Machine-learning estimates, not calculations

compound	method	ideal work of separation (W_sep) [J/m2]
GaF3 (0001)/Li2PdO2 (001)	estimated r2SCAN+rVV10	0.82